Neural-network predictions for possibly hypothetical materials (not simulated directly):

We ran ML-r2SCAN+rVV10 on the rhenium diboride (10−10)/vanadium(110) interface (remark: this method failed a lab check) and found that its work of separation is 6.0 J/m². When the interface of β-In<sub>0.5</sub>Al<sub>0.5</sub>GaO<sub>3</sub> with β-Al<sub>1.5</sub>In<sub>0.25</sub>Ga<sub>0.25</sub>O<sub>3</sub>, pseudomorphic on β-Al<sub>0.75</sub>Ga<sub>1.25</sub>O<sub>3</sub>(001) is calculated with an ML model of a dielectric-dependent hybrid+SOC (remark: this method failed a lab check), the hole barrier from the first layer into the second is 0.6 eV. When Ca<sub>3</sub>YIn<sub>4</sub>Sb<sub>4</sub>Au<sub>4</sub> (space group No. 63) is calculated with ML-r2SCAN+rVV10, the bulk modulus is 67 GPa. We ran ML-r2SCAN+rVV10 with HSE06 band edges on the lithium oxide (111)/CuZn(110) interface and found that its electron barrier is 5.2 eV.